Within ML-r²SCAN+U, monoclinic Na4FeO3 in Cc, monoclinic is found to have an average phonon frequency ⟨ω⟩ of 259 1/cm.

Within ML-r2SCAN, rhombohedral lithium hexafluorobismuthate in R-3, rhombohedral is found to have an electron eff. mass (ab plane) of 1.41 m_0.

Within ML-r²SCAN+rVV10, Ca5In2As6 in Pbam is found to have an electron effective mass along [001] of 0.171 m_0.

rhombohedral Ag2Sn9Te4Pb3S12 in R3m, rhombohedral was studied in ML-r²SCAN+rVV10, where its B/G equals 2.57.

Within ML-r²SCAN+U shifted to the HSE06 gap, monoclinic Li6Nb2ReCl8O4 in C2/m, monoclinic is found to have a direct-transition absorption onset at α = 1 × 10⁴ cm⁻¹ of 1.93 eV.

Within ML-r²SCAN+U, a (010) slab of monoclinic Ca2Mo3O8 in Cm, monoclinic (from the bulk band edges) is found to have an electron affinity of 3.27 eV.

tetragonal Fe7Ca in I4/mmm, tetragonal was studied in ML-r2SCAN, where its C44 equals 54.9 GPa.

trigonal KTl3Be2Cl8 in P-3m1, trigonal was studied in ML-r²SCAN + SOC, where its linear spin-splitting coefficient of the conduction band equals 0.0000 eV Å.